ML-r2SCAN predicts that the amorphous SiO2/HfO2 interface modified by an oxide layer of 50 at.% Al and 50 at.% Nd on a cation basis (remark: a learned potential made the glass; this method failed a lab check; the HfO2 is largely crystalline) has a ΔVth of -0.307 V. ML-r2SCAN predicts that the a-SiO2/a-HfO2 interface with BiO_x interlayer (remark: a learned potential made the glass; this method failed a lab check; the HfO2 is largely crystalline) has a ΔVth of -0.719 V. ML-r2SCAN predicts that the amorphous SiO2/HfO2 interface modified by an oxide layer of 75 at.% Rb and 25 at.% Li on a cation basis (remark: a learned potential made the glass; this method failed a lab check; the HfO2 is largely crystalline) has a ΔVth of -1.983 V. ML-r2SCAN gives amorphous SiO2/HfO2 with an oxide layer of 50% La and 50% Sr (remark: a learned potential made the glass; this method failed a lab check; the HfO2 is largely crystalline) a ΔVth of -0.957 V. ML-r2SCAN gives amorphous SiO2/HfO2 with an oxide layer of 75% Ra and 25% Ga (remark: a learned potential made the glass; this method failed a lab check; the HfO2 is largely crystalline) a ΔVth of -0.905 V. ML-r2SCAN predicts that amorphous SiO2/HfO2 with an oxide layer of 50% Ac and 50% Y (remark: a learned potential made the glass; this method failed a lab check; the HfO2 is largely crystalline) has a ΔVth of -0.518 V. ML-r2SCAN predicts that the amorphous SiO2/HfO2 interface modified by an oxide layer of 50 at.% Ba and 50 at.% Zr on a cation basis (remark: a learned potential made the glass; this method failed a lab check; the HfO2 is largely crystalline) has a ΔVth of -0.860 V. ML-r2SCAN gives the amorphous SiO2/HfO2 interface modified by an oxide layer of 75 at.% Ba and 25 at.% In on a cation basis (remark: a learned potential made the glass; this method failed a lab check; the HfO2 is largely crystalline) a ΔVth of -1.149 V.